To the reader: each result here is what a machine-learned model estimates the named functional would give, not a calculation or measurement. Some random noise has been added.

The ML-estimated hybrid DFT (HSE06) result for the binding energy (positive if they attract) (between neutral defects) of a pair made of a substitutional Sb impurity at the Si site and a substitutional Ru impurity at the Ge site (Sb$_{\mathrm{Si}}$–Ru$_{\mathrm{Ge}}$) in zinc-blende SiGe (alloy in an ordered configuration) is 1.1 eV.
For the overall cluster binding energy (all species neutral, positive when more stable than the fully separated parts) for the dopant-decorated vacancy Mg2Be2V in α-Ge, the ML-estimated hybrid DFT (HSE06) value is 2.6 eV.
This section concerns H on Ge's site next to interstitial Al in zinc-blende SiGe (F-43m, an ordered alloy), whose binding energy of the complex (positive if bound) for neutral defects in ML-estimated hybrid DFT (HSE06) is about 4.5 eV.
At the ML-estimated hybrid DFT (HSE06) level, the binding energy (positive if they attract) (between neutral defects) for Ru on Si's site next to interstitial Zn in diamond cubic Si (Fd-3m) is about 1.8 eV.
The ML-estimated hybrid DFT (HSE06) number for the E_b (isolated defects minus complex) for neutral defects of Mn in an interstitial position paired with Ti at a substitutional site (Mnᵢ–Ti_{Ge}) in diamond-cubic Ge (No. 227) is about 2.30 eV.
Property: interstitial trapping energy (energy before capture minus energy after, neutral charge states throughout); system: the defect in diamond cubic silicon (Fd-3m, #227) made by adding Ag at an interstitial site to the GaV complex; ML-estimated hybrid DFT (HSE06) value: 4.3 eV.
Within ML-estimated hybrid DFT (HSE06), the interstitial trapping energy (energy before capture minus energy after, neutral charge states throughout) for an extra Mn atom between lattice sites trapped by a cluster of one B substituted next to a vacancy in germanium comes to 4.43 eV.
With exchange and correlation described by ML-estimated hybrid DFT (HSE06), the binding energy (positive if they attract) (between neutral defects) for the Au_Ge-F_Ge associate in germanium is about 1.36 eV.
With exchange and correlation described by ML-estimated hybrid DFT (HSE06), the binding energy (positive if they attract) (between neutral defects) for P on Si's site next to interstitial Pd in diamond cubic Si (Fd-3m) is 0.4 eV.
